ML-DD-RSH-CAM predicts that a sulfur monovacancy in triclinic Ba1 Cd2 S1 Se2 (space group P-1, no. 2) (remark: further charges may be stable) has an acceptor ionization energy (-1/0) of 2.90 eV.

ML-r2SCAN with HSE06 band edges gives a substitutional nitrogen impurity at the oxygen site in monoclinic BiPO4 (bismuth orthophosphate) (space group P21/m, no. 11) (remark: further charges may be stable) an acceptor ionization energy (-1/0) of 1.75 eV.

ML-r2SCAN with HSE06 band edges predicts that a substitutional nitrogen impurity at the oxygen site in orthorhombic As1 H2 O3 Rb1 (space group Cmcm, no. 63) (remark: further charges may be stable) has an acceptor ionization energy (-1/0) of 2.55 eV.

ML-HSE06 predicts that a substitutional lanthanum impurity at the strontium site in orthorhombic SrTeO4 (strontium tellurate) (space group Pbcn, no. 60) (remark: further charges may be stable) has an acceptor ionization energy (-1/0) of 3.67 eV.

ML-r2SCAN+rVV10 with HSE06 band edges gives Mn on Al's site in Gd3NiAlS7 (space group P63) (remark: further charges may be stable) an acceptor ionization energy (-1/0) of 1.09 eV.

ML-r2SCAN with HSE06 band edges predicts that Al on Si's site in Cd2GeSiP4 (space group I-4) (remark: further charges may be stable) has an acceptor ionization energy (-1/0) of 0.04 eV.

ML-HSE06 predicts that a substitutional strontium impurity at the aluminum site in monoclinic Al4 O8 Si1 (space group C2/m, no. 12) (remark: further charges may be stable) has an acceptor ionization energy (-1/0) of 1.10 eV.

ML-r2SCAN with HSE06 band edges gives Rh on As's site in RhAsS3 (space group Pnma) (remark: further charges may be stable) an acceptor ionization energy (-1/0) of 0.65 eV.

ML-HSE06 predicts that a substitutional carbon impurity at the phosphorus site in cubic GaP (gallium monophosphide) (space group F-43m, no. 216) (remark: further charges may be stable) has an acceptor ionization energy (-1/0) of 0.05 eV.

ML-r2SCAN+rVV10 with HSE06 band edges predicts that a bismuth monovacancy in triclinic As8 Au1 Bi7 S24 (space group P1, no. 1) (remark: further charges may be stable) has an acceptor ionization energy (-1/0) of 0.47 eV.

ML-HSE06 predicts that a substitutional magnesium impurity at the lanthanum site in tetragonal La2 O5 Pd2 (space group P42/m, no. 84) (remark: further charges may be stable) has an acceptor ionization energy (-1/0) of 0.38 eV.

ML-HSE06 predicts that a nitrogen monovacancy in orthorhombic Ge2 N2 O1 (space group Cmc21, no. 36) (remark: further charges may be stable) has an acceptor ionization energy (-1/0) of 2.90 eV.

ML-r2SCAN with HSE06 band edges predicts that a substitutional fluorine impurity at the selenium site in orthorhombic B2 Ba1 Se6 (space group Cmce, no. 64) (remark: further charges may be stable) has an acceptor ionization energy (-1/0) of 0.86 eV.

ML-HSE06 gives the hydrogen interstitial in monoclinic HfTiO4 (hafnium titanate) (space group P2/c, no. 13) (remark: further charges may be stable) an acceptor ionization energy (-1/0) of 4.44 eV.

ML-r2SCAN with HSE06 band edges gives a substitutional aluminum impurity at the silicon site in monoclinic MgSiO3 (magnesium metasilicate) (space group C2/c, no. 15) (remark: further charges may be stable) an acceptor ionization energy (-1/0) of 1.67 eV.

ML-DD-RSH-CAM gives Se vacancy in SiSe2 (space group P21/c) (remark: further charges may be stable) an acceptor ionization energy (-1/0) of 3.28 eV.

ML-r2SCAN predicts that a substitutional neodymium impurity at the zirconium site in monoclinic ZrO2 (zirconium(IV) oxide) (space group P21/c, no. 14) (remark: further charges may be stable; 4f levels left out) has an acceptor ionization energy (-1/0) of 0.66 eV.

ML-r2SCAN+rVV10 with HSE06 band edges predicts that a substitutional magnesium impurity at the aluminum site in chalcopyrite copper aluminium ditelluride (remark: further charges may be stable) has an acceptor ionization energy (-1/0) of 0.05 eV.

ML-r2SCAN with HSE06 band edges gives a substitutional cobalt impurity at the zinc site in cubic Se7 Te1 Zn8 (space group F-43m, no. 216) (remark: further charges may be stable) an acceptor ionization energy (-1/0) of 2.03 eV.

ML-HSE06 gives a phosphorus monovacancy in tetragonal Al3 Li1 P2 S2 (space group P-4m2, no. 115) (remark: further charges may be stable) an acceptor ionization energy (-1/0) of 2.27 eV.

ML-DD-RSH-CAM predicts that a substitutional hafnium impurity at the oxygen site in triclinic Ag5 C6 K2 Na1 O7 (space group P-1, no. 2) (remark: further charges may be stable) has an acceptor ionization energy (-1/0) of 2.85 eV.

ML-HSE06 gives a substitutional nitrogen impurity at the tellurium site in monoclinic Cu2 Sc1 Te4 Y1 (space group P2/m, no. 10) (remark: further charges may be stable) an acceptor ionization energy (-1/0) of 0.02 eV.

ML-DD-RSH-CAM predicts that an arsenic monovacancy in trigonal As2 La1 Na3 (space group P-3m1, no. 164) (remark: further charges may be stable) has an acceptor ionization energy (-1/0) of 1.66 eV.

ML-DD-RSH-CAM gives the hydrogen interstitial in diamond (carbon) (remark: further charges may be stable) an acceptor ionization energy (-1/0) of 3.90 eV.